# Surrogate-model predictions for materials that may not exist (not first-principles results)

Be2GaPSe2 (P63mc), (11-20) surface by ML-DFT-r2SCAN => specific surface energy 0.6 J m⁻²